Surrogate-model predictions for possibly hypothetical materials (not simulated directly).

| formula | space group | theory | result |
|---|---|---|---|
| Al8ZnGaNi9 | Cmce | ML-DFT (r2SCAN) | unscreened free-electron (Drude) plasma energy 6.5 eV |
| Na6Ta3Ni3Te8Se4 | P-1 | ML-r²SCAN+rVV10 shifted to the HSE06 gap | maximum theoretical PV efficiency for a 0.5-micrometer-thick absorber (direct absorption only) 25 % |